These calculated values have been blurred a little, so none is exact

{"formula": "β-Ga2O3", "sg": "C2/m", "case": "F on O's site next to Fe on Ga's site", "xc": "approximate HSE06", "ε(+1/0) referenced to the valence band edge [eV]": 3.27}
{"formula": "monoclinic HfO2", "case": "complex of carbon on the oxygen site and a nitrogen atom occupying an oxygen site", "xc": "approximate HSE06", "remark": "C_O–N_O(+7) may not be converged; the host may rearrange around C_O(+6); C_O(+6) may not be converged; a level of C_O–N_O may be missing", "binding energy (positive if they attract) (C_O(+6) + N_O(+1) → C_O–N_O(+7)) [eV]": 0.28}
{"formula": "fluorite CaF2", "case": "Pt on interstitial sites in the +2 charge state", "xc": "approximate r2SCAN", "activation energy for migration (in all three dimensions) [eV]": 1.79}
{"formula": "α-Al2O3", "sg": "R-3c", "case": "one Ge atom in place of a host Al atom as a nearest neighbour of an empty O lattice site", "xc": "approximate HSE06", "remark": "Ge_Al–v_O can rearrange into a lower defect", "-1/-2 charge-state transition energy above the VBM [eV]": 6.89}
{"formula": "wurtzite ZnO", "case": "Al_Zn-Ga_Zn complex", "xc": "approximate HSE06", "binding energy at E_F = the conduction band's bottom [eV]": -0.6}
{"formula": "Ge", "sg": "Fd-3m", "case": "Li on interstitial sites in the +1 charge state, diamond-cubic", "xc": "approximate HSE06", "activation energy for migration (in all three dimensions) [eV]": 0.21}
{"formula": "Y3Al5O12", "case": "Ta on interstitial sites in the +2 charge state, garnet, unpaired electrons: 1", "xc": "approximate r2SCAN", "remark": "By the program's test, r2SCAN's top is a crossing of two electronic states, and not a smooth saddle", "long-range migration barrier (in all three dimensions) [eV]": 1.31}
{"formula": "β-Si3N4", "case": "interstitial P atom with charge +1", "xc": "approximate HSE06", "migration barrier (along [0 0 1]) [eV]": 0.16}